Estimates for ideal, clean interfaces

TmMg (100) (Pm-3m) on a KBr (100) (Fm-3m) substrate | ML-r2SCAN+rVV10 (remark: this method failed a lab check: work of separation) | ideal work of separation (W<sub>sep</sub>) 0.37 J m-2
HfGe<sub>2</sub> (010) (Cmcm) on a Rb<sub>2</sub>S<sub>3</sub> (010) (Cmc2<sub>1</sub>) substrate | ML-r2SCAN+rVV10 (remark: this method failed a lab check: work of separation) | ideal work of separation (W<sub>sep</sub>) 1.87 J m-2
Sn (100)/KTaO<sub>3</sub> (110) | ML-r2SCAN+rVV10 (remark: this method failed a lab check: a work of adhesion's change between two substrates) | separation work 0.56 J m-2
Co<sub>2</sub>FeAl (100) (Fm-3m) on a HfTe<sub>3</sub> (001) (P2<sub>1</sub>/m) substrate | ML-r2SCAN+rVV10 | ideal work of separation (W<sub>sep</sub>) 2.14 J m-2
C (100) (Fd-3m) on a HfGeO<sub>4</sub> (001) (I4<sub>1</sub>/a) substrate | ML-r2SCAN+rVV10 | ideal work of separation (W<sub>sep</sub>) 2.95 J m-2
MnBi (10-10) (P6<sub>3</sub>/mmc) on a Ca (100) (Fm-3m) substrate | ML-r2SCAN+rVV10 | ideal work of separation (W<sub>sep</sub>) 1.66 J m-2
NbPd<sub>3</sub> (001) (I4/mmm) on a MoO<sub>2</sub> (100) (P4<sub>2</sub>/mnm) substrate | ML-r2SCAN+rVV10 | ideal work of separation (W<sub>sep</sub>) 3 J m-2
Pc Ag2ZnSiS4(010) on C2/c MgGeO3(110) | ML-r2SCAN+rVV10 | ideal work of separation (W<sub>sep</sub>) 0.5 J m-2
AlTaO<sub>4</sub> (010) (Pbcn) on a RuSi (110) (P2<sub>1</sub>3) substrate | ML-r2SCAN+rVV10 | ideal work of separation (W<sub>sep</sub>) 1.25 J m-2
Im-3m Fe(100) on Pnma SrRuO3(010) | ML-r2SCAN+rVV10 | ideal work of separation (W<sub>sep</sub>) 4.37 J m-2
BeSe (100) (F-43m) on a LaAlO<sub>3</sub> (10-14) (R-3c) substrate | ML-r2SCAN+rVV10 | ideal work of separation (W<sub>sep</sub>) 1.42 J m-2
AuSn<sub>4</sub> (001) (Ccce) on a TiTc (111) (Pm-3m) substrate | ML-r2SCAN+rVV10 | ideal work of separation (W<sub>sep</sub>) 3.52 J m-2
ZnRh<sub>2</sub>O<sub>4</sub> (100) (Fd-3m) on a NaBr (110) (Fm-3m) substrate | ML-r2SCAN+rVV10 | ideal work of separation (W<sub>sep</sub>) 0.88 J m-2
Fm-3m TaN(100) on F-43m AgI(110) | ML-r2SCAN+rVV10 (remark: this method failed a lab check: work of separation) | ideal work of separation (W<sub>sep</sub>) 0.78 J m-2
PbI<sub>2</sub> (0001) (P6<sub>3</sub>mc) [4H polytype] on a Ge (100) (Fd-3m) substrate | ML-r2SCAN+rVV10 | ideal work of separation (W<sub>sep</sub>) 0.26 J m-2
ThNiSn (110) (F-43m) on a ZrGeTe<sub>4</sub> (010) (Cmc2<sub>1</sub>) substrate | ML-r2SCAN+rVV10 | ideal work of separation (W<sub>sep</sub>) 1.17 J m-2
ZrMo<sub>2</sub> (110) (Fd-3m) on a ZnSe<sub>2</sub> (110) (Pa-3) substrate | ML-r2SCAN+rVV10 (remark: this method failed a lab check: work of separation) | ideal work of separation (W<sub>sep</sub>) 3.65 J m-2
C (0001) (P6<sub>3</sub>/mmc) on an Ag<sub>2</sub>GeS<sub>3</sub> (100) (Cmc2<sub>1</sub>) substrate | ML-r2SCAN+rVV10 (remark: this method failed a lab check: work of separation) | ideal work of separation (W<sub>sep</sub>) 0.29 J m-2
W<sub>2</sub>B (101) (I4/mcm) on a CrB<sub>4</sub> (100) (Pnnm) substrate | ML-r2SCAN+rVV10 | ideal work of separation (W<sub>sep</sub>) 5.31 J m-2
Mo (110)/MgAl<sub>2</sub>O<sub>4</sub> (001) | ML-r2SCAN+rVV10 (remark: this method failed a lab check: a work of adhesion's change between two substrates) | separation work 1.2 J m-2
Pd (111) (Fm-3m) on a Ni<sub>2</sub>B (110) (I4/mcm) substrate | ML-r2SCAN+rVV10 | ideal work of separation (W<sub>sep</sub>) 3.94 J m-2
Mo<sub>3</sub>B<sub>2</sub> (100) (P4/mbm) on an IrGe<sub>4</sub> (10-11) (P3<sub>1</sub>21) substrate | ML-r2SCAN+rVV10 | ideal work of separation (W<sub>sep</sub>) 3.55 J m-2
TiO<sub>2</sub> (110) (P4<sub>2</sub>/mnm) on a BiF<sub>3</sub> (101) (Pnma) substrate | ML-r2SCAN+rVV10 | ideal work of separation (W<sub>sep</sub>) 0.85 J m-2
Ni<sub>3</sub>P (110) (I-4) on a MgAu (100) (Pm-3m) substrate | ML-r2SCAN+rVV10 | ideal work of separation (W<sub>sep</sub>) 2.46 J m-2